Ag2HgGeSe2S2 (space group C2)
functional: ML-r2SCAN+rVV10
estimated bandgap energy: 0.42 eV

bcc Nb, Si in dilute solid solution
functional: ML-r²SCAN
enthalpy of dissolution of the solute from its elemental form: -1.10 eV

melt-quenched amorphous Si0.23Sb0.26Te0.51
functional: ML-r2SCAN+rVV10
remark: a learned potential made the glass
Young modulus: 20.8 GPa

Ni2NbMg(110) slab (space group Fm-3m, #225)
functional: an ML model of the study of adsorption in HSE06 (starting from r2SCAN's structures)
ΔE_ads(CO) at the HSE06 level: -2.34 eV

Au(001) on SrO(110) (rock salt structure)
functional: ML-r2SCAN+rVV10 with HSE06 band edges
barrier height ΦBn: 2.43 eV

Cu3Mo2O10 (space group P1, #1)
functional: ML-r2SCAN+U
hole effective mass: 7.2 m_e

P-4m2 InGaP2(112) [zincblende (110)] on P4/nmm AsOBr(001)
functional: ML-r2SCAN+rVV10 with HSE06 band edges
valence band lineup (InGaP2 measured from AsOBr): 1.51 eV

Mg2SeS (space group P3m1), neutral Mg vacancy, Mg-rich
functional: ML-r²SCAN
formation enthalpy: 5.94 eV

a-Si21.6Y7.1Sr7.1La3.5O49.8N10.9
functional: ML-r2SCAN with HSE06's shift
remark: a learned potential made the glass; this method failed a lab check
estimated Tauc optical gap: 5.06 eV

Ta4BSe5 (space group C2/m), neutral B vacancy, B-rich
functional: ML-r2SCAN+rVV10
formation enthalpy: 2.54 eV

EuCo9Si2 (space group I41/amd, #141)
functional: ML-r²SCAN
bulk modulus B0: 156 GPa

ML MoTe2 covered by amorphous Sr0.7Mg0.3O
functional: ML-r2SCAN with hybrid band edges
remark: a learned potential made the glass; this method failed a lab check
conduction-band offset ΔEc (Sr0.7Mg0.3O1 minus MoTe2): 2.72 eV

K3TaO4 (space group P2/c), K and Ta on each other's sites, charge: 0
functional: ML-r²SCAN
energy required to interchange two atoms on nearby lattice sites: 3.41 eV

Zn16S15 (space group I-43m, #217), S vacancy diffusion, ion charge: -2, path: the easiest
functional: ML-HSE06 on a learned potential's paths
migration energy barrier: 1.75 eV

Sr2CoWO6 (space group Cc, #9)
functional: ML-r2SCAN+U
shear modulus: 59 GPa

Ba2CaSnS4(11-1) slab (space group P2/m, #10)
functional: ML-r²SCAN
E_vac − E_VBM: 3.91 eV

Hg3CrO6 (space group R3m, #160)
functional: ML-HSE06
estimated bandgap energy: 2.22 eV

La4Pt(001) slab (space group I4/m, #87)
functional: ML-r²SCAN
O adsorption energy (r2SCAN): -3.43 eV

BH31C28N10 (space group P-3m1, #164)
functional: ML-r2SCAN+rVV10
effective mass of electrons: 5.0 m_e

La2O3(0001) [P-3m1] covered by TiN(100) [Fm-3m]
functional: ML-r2SCAN+rVV10
remark: this method failed a lab check
work per unit area to separate the interface into two free surfaces: 1.08 J/m²

SrYNiO4 (space group I4mm, #107)
functional: ML-r2SCAN+U
ħω_p: 2.08 eV

Te16H28Br2TiO8 (space group P-1, #2)
functional: ML-r2SCAN+rVV10
estimated bandgap energy: 0.57 eV

Sb (space group R-3m, #166), Sb vacancy diffusion, path: the easiest
functional: ML-r2SCAN+rVV10 on a learned potential's paths
migration energy barrier: 0.36 eV

Sr6ScAl(BO3)6 (space group R-3, #148), Si at the B position
functional: ML-r2SCAN with HSE06 band edges
remark: further charges may be stable
acceptor ionization energy (0/−1): 5.06 eV